- B₁₂H₂₉C₃I₂N₁₁ (P1): ML-r2SCAN+rVV10 electron effective mass 5.2 m_e
- VFeCoGa (F-43m): ML-r²SCAN plasma frequency 3.18 eV
- BiSeBr (Pmmn): ML-DD-RSH-CAM with spin-orbit coupling estimated band gap 1.28 eV
- melt-quenched amorphous Ti₃₁.₅B₆.₉O₃₈.₂N₂₃.₄: ML-r2SCAN with HSE06's shift (remark: a learned potential made the glass; this method failed a lab check) estimated Tauc gap 3.08 eV
- Al₆SiSe₉O₂ (R-3): ML-r²SCAN electron effective mass 0.36 m_e
- Hg₃AsSe₄Cl (P6₃mc): ML-r2SCAN+rVV10 (remark: without LO-TO splitting) highest zone-center phonon 281 cm-1
- film of ZrTe₃(001) on Au(110), lattice match 4: ML-r2SCAN+rVV10 (remark: this method failed a lab check) work of separation 1.03 J/m²
- SrNiUSe3 (Cmcm): ML-HSE estimated band gap 0.65 eV
- Mg8Mn4Po3B18O36 (Imm2): ML-r2SCAN+U+rVV10 formation energy -2.54 eV/atom
- SrCaMg₄BiSb₃ (P2₁/m), Biᵢ center: ML-HSE (remark: further charges may be stable) transition level above valence band (+1/0) 0.50 eV
- interface between CuAu(101) and W-terminated CuAl2-structured W₂B(001): ML-r2SCAN+rVV10 (remark: this method failed a lab check) work of separation 3.98 J/m²
- interface between Ti(0001) and lithiophosphate-structured Li₃PO₄(110): ML-r2SCAN+rVV10 with HSE06 band edges electron barrier 3.23 eV